Neural-network predictions for possibly hypothetical materials:

compound	symmetry	case	method	remark	result
Mn4Ir2GaSi	P-4m2	-	ML-DFT (r2SCAN)	-	shear modulus G 64 GPa
Sc5InSi2	I4/mcm, tetragonal	-	ML-DFT (r2SCAN)	-	ΔHf -0.69 eV/atom
Sr15La4Mg2Ga3	P4/mbm, tetragonal	-	ML-DFT (r2SCAN)	-	ΔHf -0.12 eV/atom
Ca2MgO3	P-3m1	-	ML-hybrid DFT (HSE06)	-	optical permittivity ε_opt 3.30
Mn3(InO3)2	Pnnm	-	ML-PBEsol+U	without LO-TO splitting	highest Γ-point phonon frequency 587 cm⁻¹
CoSi2 (111) (Fm-3m) on top of CaCO3 (10-14) (R-3c)	-	-	ML-r²SCAN+rVV10 with HSE06 band edges	this method failed a lab check	Schottky barrier height for electrons 3.15 eV
Pd2Pt4NiAl	P4/mmm	(101) surface	ML-DFT (r2SCAN)	-	work function 4.87 eV
LiTl2RhBr6	P-3m1, trigonal	-	ML-r²SCAN+rVV10	-	average electron effective mass 0.90 m₀
CrCu3Ni3Te4	P3m1, trigonal	-	ML-DFT (r2SCAN)	-	bulk modulus B 76 GPa
BaTiO3/Ba0.5Pb0.5SnO3 on PbZr0.25Sn0.75O3(001)	-	-	an ML model of a dielectric-dependent hybrid + SOC	this method failed a lab check	valence band offset Ev(BaTiO3) − Ev(Ba0.5Pb0.5SnO3) 0.39 eV
a-GeSiAsTeSe (atomic ratio Ge:Si:As:Te:Se = 20:13:19:42:6)	-	-	ML-r²SCAN+D3	a learned potential made the glass	predicted band gap excluding tail states 1.14 eV
amorphous Si84Y16 oxide	-	-	ML-r²SCAN+rVV10	a learned potential made the glass	mass per unit volume 2.71 g/cm³
Ti2Co2GeTe	I-42d, tetragonal	-	ML-hybrid DFT (HSE06)	-	optical permittivity ε_opt 17.0
CrSb3Te6	R-3m, rhombohedral	migration of the tellurium vacancy, ion charge: -2, path: the easiest	ML-HSE06 on a learned potential's paths	-	migration barrier Em 1.14 eV
Bi0.5Y0.5ScO3/Pb0.5Sr0.5HfO3 interface, coherently strained to (001)-oriented SrTiO3	-	-	an ML model of a dielectric-dependent hybrid + SOC	this method failed a lab check	conduction band offset Ec(Sr0.5Pb0.5HfO3) − Ec(Y0.5Bi0.5ScO3) -0.52 eV
Rb4Ce2TeWO12	Fm-3m, cubic	(111) facet, from the bulk band edges	ML-DFT (r2SCAN)	-	ionization potential (IP) 5.01 eV
crystalline YZrC2 on an a-ZrO2 substrate	-	-	ML-DFT (r2SCAN)	a learned potential made the glass	rigid work of separation 4.00 J m-2
I-4 Ni3P(110) on Fm-3m CdF2(111)	-	-	ML-r²SCAN+rVV10 with HSE06 band edges	this method failed a lab check	Schottky barrier height for electrons 0.55 eV
Ba2TaO3N	Cmcm	-	ML-DFT (r2SCAN)	-	ΔHf -2.75 eV/atom
Mg14NiFeO16	Pmmm, orthorhombic	temperature: 300 K	ML-r²SCAN+U	-	lattice thermal conductivity κ_pure of isotopically pure material 28.6 W m⁻¹ K⁻¹
Sr2CrHfO6	I4/m	-	ML-DFT (r2SCAN)	-	shear modulus G 100 GPa
Na2Ga2SnS6	Fdd2, orthorhombic	(331) facet	ML-DFT (r2SCAN)	-	surface energy γ 0.41 J m-2
Sr3Ag7Sn2	Ima2, orthorhombic	neutral strontium-site vacancy, Sr-rich growth conditions	ML-DFT (r2SCAN)	-	formation energy 2.39 eV
ZrO2	Pbca, orthorhombic	arsenic-for-oxygen substitution	ML-r²SCAN with HSE06 band edges	further charges may be stable	(1+/0) charge transition level above the VBM 3.07 eV